compound & symmetry & system & method & result \\
\hline
rhombohedral CdAl$_{2}$O$_{4}$ & R3m, rhombohedral & temperature: 300 & ML-r2SCAN & Tr(κ$_{L}$)/3 of the isotopically pure material at 300 K (BTE, r2SCAN functional) 5 W m⁻¹ K⁻¹ \\
hexagonal LiPu$_{3}$Mn$_{2}$F$_{15}$ & P6$_{3}$/mmc, hexagonal & at 300 K & ML-r2SCAN+U & phonon thermal conductivity of the isotopically pure crystal 1.8 W m⁻¹ K⁻¹ \\
triclinic C$_{32}$H$_{30}$N$_{2}$O$_{8}$ & P1, triclinic & at 300 K & ML-r2SCAN & phonon thermal conductivity of the isotopically pure crystal 1.4 W m⁻¹ K⁻¹ \\
orthorhombic Be$_{2}$PN$_{3}$ & Cmc2$_{1}$, orthorhombic & temperature: 300 & ML-r2SCAN & Tr(κ$_{L}$)/3 of the isotopically pure material at 300 K (BTE, r2SCAN functional) 117 W m⁻¹ K⁻¹ \\
rhombohedral K$_{7}$Pd$_{6}$Se$_{12}$Br & R3m, rhombohedral & temperature: 300 & ML-r2SCAN & Tr(κ$_{L}$)/3 of the isotopically pure material at 300 K (BTE, r2SCAN functional) 0.6 W m⁻¹ K⁻¹ \\
RbSr2I5 & Cmcm & temperature: 300 & ML-r2SCAN & Tr(κ$_{L}$)/3 of the isotopically pure material at 300 K (BTE, r2SCAN functional) 0.4 W m⁻¹ K⁻¹ \\
NaAlSi2O6 & C2/c & at 300 K & ML-r2SCAN & phonon thermal conductivity of the isotopically pure crystal 9 W m⁻¹ K⁻¹ \\
rhombohedral Cu$_{6}$Sr$_{3}$Sb$_{4}$Se$_{12}$ & R3, rhombohedral & temperature: 300 & ML-r2SCAN & Tr(κ$_{L}$)/3 of the isotopically pure material at 300 K (BTE, r2SCAN functional) 0.4 W m⁻¹ K⁻¹ \\
Ba4Nd3DyFe4O16 & Pmmm & absolute temperature 300 K & ML-r2SCAN & phonon thermal conductivity of the isotopically pure crystal 2.6 W m⁻¹ K⁻¹ \\
cubic Ba$_{6}$PdO$_{8}$ & Fm-3m, cubic & at 300 K & ML-r2SCAN & phonon thermal conductivity of the isotopically pure crystal 2.0 W m⁻¹ K⁻¹ \\
trigonal Sr$_{5}$Nb$_{4}$O$_{15}$ & P-3c1, trigonal & at 300 K & ML-r2SCAN & phonon thermal conductivity of the isotopically pure crystal 2.1 W m⁻¹ K⁻¹ \\
orthorhombic HgSe & Aea2, orthorhombic & at 300 K & ML-r2SCAN+rVV10 & phonon thermal conductivity of the isotopically pure crystal 0.5 W m⁻¹ K⁻¹ \\
trigonal BiGeBO$_{5}$ & P3$_{1}$, trigonal & at 300 K & ML-r2SCAN & phonon thermal conductivity of the isotopically pure crystal 2.1 W m⁻¹ K⁻¹ \\
ScCu3TeS2 & R-3 & temperature: 300 & ML-r2SCAN & Tr(κ$_{L}$)/3 of the isotopically pure material at 300 K (BTE, r2SCAN functional) 1.2 W m⁻¹ K⁻¹ \\
orthorhombic Y$_{2}$TeSe$_{2}$ & Pnma, orthorhombic & - & ML-r2SCAN+rVV10 & Tr(κ$_{L}$)/3 of the isotopically pure material at 300 K (BTE, r2SCAN functional) 2.0 W m⁻¹ K⁻¹ \\
orthorhombic CsRb$_{2}$TlAt$_{4}$ & Pmm2, orthorhombic & at 300 K & ML-r2SCAN+rVV10 & phonon thermal conductivity of the isotopically pure crystal 0.4 W m⁻¹ K⁻¹ \\